compound; space group; functional; in-plane electron effective mass m*ab [m_e]
PbPdCoTl4Br11; P4/mnc; ML-r2SCAN+rVV10; 1.58
Ag2Cr2Mg2BaCl14; P-31m; ML-r2SCAN+U+rVV10; 9.9
Cr2Al4O9; P-3c1; ML-r2SCAN+U; 9.4
NiFrAsO4; R-3; ML-r2SCAN+U; 0.40
ZrSc3K3S8; R-3m; ML-r2SCAN; 0.67
lead metasilicate; R-3; ML-r2SCAN; 0.83
SnK2I6; P-31m; ML-r2SCAN+rVV10; 0.53
tungsten dinitride; P4_2/n; ML-r2SCAN; 0.59
AlNaGe3Te12; I-4; ML-r2SCAN+rVV10; 0.82
AlAuTe2; I-42m; ML-r2SCAN+rVV10; 0.33
SMgIn2O6; R3; ML-r2SCAN; 0.53
HfAlAgS4; I-4; ML-r2SCAN; 1.08
SrCa6O17P4; R-3m; ML-r2SCAN; 0.57
Ta4SnBa6O18; R-3m; ML-r2SCAN; 1.50
K2BaTa6Cl18; R-3; ML-r2SCAN; 18.9
HgMgTe2; P-4m2; ML-r2SCAN+rVV10; 0.108
TaCuSr2O6; I4/m; ML-r2SCAN; 1.76
Ru2Tl4OCl10; I4/mmm; ML-r2SCAN+rVV10; 17.2
In10TlCaSbCl24; P312; ML-r2SCAN+rVV10; 1.71
Pb2CoBr6; P-31m; ML-r2SCAN+U+rVV10; 15.7
Y6Lu2Sc3In9N20; P4; ML-r2SCAN; 0.283
TlPu3Rb2SiO13; R-3m; ML-r2SCAN; 3.1
BaCoC2O6; R-3; ML-r2SCAN+U; 5.6
CuH28C13N2O10; P4/m; ML-r2SCAN; 30